Within ML-r2SCAN, BaNb2O3(SbO4)2 (R-3c) is found to have a high-frequency dielectric constant of 4.0. Ca₃Ti₂O₇ (Imm2, orthorhombic) was studied in ML-HSE06, where its high-frequency dielectric constant equals 4.4. Within ML-HSEsol, KNbGa₃CuO₉ (Pm3̄m, cubic) is found to have a high-frequency dielectric constant of 4.5. Within ML-HSE06, phenakite-type Li₂BeF₄ is found to have a high-frequency dielectric constant of 1.9.